At the ML-r2SCAN+rVV10 with HSE06 band edges level, Nb(110) deposited on ZrSiO$_4$(100) shows an E$_c$ − E$_F$ at the interface of 1.7 eV. At the ML-r2SCAN+rVV10 with HSE06 band edges level, Cu(111) deposited on baddeleyite-structured ZrO$_2$($\bar{1}$11) shows an E$_c$ − E$_F$ at the interface of 1.5 eV. At the ML-r2SCAN+rVV10 with HSE06 band edges level, Ti(0001) deposited on rutile-structured TiO$_2$(100) shows an E$_c$ − E$_F$ at the interface of 0.3 eV. At the ML-r2SCAN+rVV10 with HSE06 band edges level, Sr(001) deposited on Ta$_2$O$_5$(100) shows an E$_c$ − E$_F$ at the interface of 0.4 eV. At the ML-r2SCAN+rVV10 with HSE06 band edges level, Cd(0001) on YF3(111) (β-YF3 structure) shows an E$_c$ − E$_F$ at the interface of 3.9 eV. According to ML-r2SCAN+rVV10 with HSE06 band edges, Cu(001) on CaZrO3(001) (orthorhombic perovskite structure) has an E$_c$ − E$_F$ at the interface of 1.8 eV. At the ML-r2SCAN+rVV10 with HSE06 band edges level, Ir(111) on YOF(0001) (rhombohedral oxyfluoride structure) shows an E$_c$ − E$_F$ at the interface of 4.0 eV. According to ML-r2SCAN+rVV10 with HSE06 band edges, Fe(110) deposited on TeO$_2$(100) has an E$_c$ − E$_F$ at the interface of 2.0 eV. At the ML-r2SCAN+rVV10 with HSE06 band edges level, Al(111) on V2O5(001) (shcherbinaite structure) shows an E$_c$ − E$_F$ at the interface of 0.4 eV. At the ML-r2SCAN+rVV10 with HSE06 band edges level, Pt3Sn(111) on TiO2(101) (rutile structure) shows an E$_c$ − E$_F$ at the interface of 0.6 eV. According to ML-r2SCAN+rVV10 with HSE06 band edges, La(111) deposited on Sr-terminated SrHfO$_3$(010) has an E$_c$ − E$_F$ at the interface of 1.1 eV. At the ML-r2SCAN+rVV10 with HSE06 band edges level, Zn(0001) deposited on Sr-terminated SrHfO$_3$(010) shows an E$_c$ − E$_F$ at the interface of 2.4 eV.